Surrogate-model predictions for real and hypothetical materials (not first-principles results):

We ran ML-DFT-r2SCAN on orthorhombic CuInKS4 (space group Pca21, no. 29) (remark: without LO-TO splitting) and found that its top zone-centre optical mode is 449 1/cm.

We ran ML-r²SCAN+rVV10 on tetragonal Ba6Pd5S16 (space group I4/mmm, no. 139) and found that its hole mass is 1.90 m₀.

When a β-(In0.25Ga0.75)2O3/β-(Al0.375Ga0.625)2O3 heterostructure, pseudomorphic on β-AlGaO3(−201) is calculated with an ML model of a dielectric-dependent hybrid+SOC (remark: this method failed a lab check), the valence-band offset (β-In0.5Ga1.5O3 minus β-Al0.75Ga1.25O3) is 0.51 eV.

When the crystalline Pt3W/a-ZrO2 interface, with 4.5 interfacial O atoms per nm² is calculated with ML-DFT-r2SCAN (remark: a learned potential made the glass; this method failed a lab check), the effective work function of the metal on the dielectric is 5.22 eV.

We ran ML-HSE06+SOC on In0.875Al0.125P/Al0.6875Ga0.3125As0.5Sb0.5 on In0.25Ga0.75As(001) (remark: this method failed a lab check) and found that its valence-band offset (In0.875Al0.125P minus Al0.6875Ga0.3125As0.5Sb0.5) is -0.72 eV.

We ran ML-r²SCAN+rVV10 on tetragonal Tl2BiAs (space group I-42d, no. 122) and found that its E_f is 0.09 eV atom⁻¹.

We ran ML-HSE06+SOC on a CdMgS (75% Cd)/AlAs heterostructure, pseudomorphic on InP(001) (remark: this method failed a lab check) and found that its valence-band offset (Cd0.75Mg0.25S minus AlAs) is -1.32 eV.

We ran ML-DFT-r2SCAN on Ga0.16In0.08Te0.38Se0.38 glass (remark: a learned potential made the glass) and found that its zero-frequency dielectric constant is 22.6.

When Au(111) on SrHfO3(001) (orthorhombic perovskite structure) is calculated with ML-r²SCAN+rVV10 with HSE06 band edges, the electron barrier height is 2.86 eV.

We ran ML-DFT-PBEsol on trigonal Sr3SiMo2C14O10 (space group P31m, no. 157) and found that its electrical resistivity at 300 K is 26.9 μΩ cm.

We ran ML-DD-RSH-CAM with spin-orbit coupling on FeSbSe (space group Pnma) and found that its predicted bandgap energy is 0.91 eV.

We ran ML-DFT-r2SCAN on the (001) surface of Ti3Fe2Ag (space group P4/mmm) and found that its workfunction is 3.91 eV.

When HgCdTe2(100) [zincblende (110)] grown on Y2MoO6(010) is calculated with ML-r²SCAN+rVV10 with HSE06 band edges, the valence-band offset (HgCdTe2 minus Y2MoO6) is 2.46 eV.

We ran ML-DFT-r2SCAN on crystalline HfRe on amorphous HfO2 with 2 O/nm² between them (remark: a learned potential made the glass; this method failed a lab check) and found that its effective work function of the metal on the dielectric is 3.73 eV.

When Si0.36Mg0.31Al0.23B0.1O1.52 glass is calculated with ML-r²SCAN+rVV10 (remark: a learned potential made the glass), the density ρ is 2.68 g/cm^3.

We ran ML-r²SCAN+rVV10 with HSE06 band edges on Fm-3m Au(111) on P-4m2 InGaAs2(100) [zincblende (110)] (remark: this method failed a lab check) and found that its electron barrier height is 0.12 eV.